Sr2LaNbO6 (No. 14); ML-DFT-r2SCAN; incompressibility: 129 GPa
glassy Si–Al–O–N (28.3 at.% Si, 7.5 at.% Al, 56.4 at.% O and 7.7 at.% N); ML-DFT-r2SCAN (remark: a learned potential made the glass); estimated band gap including tail states: 4.2 eV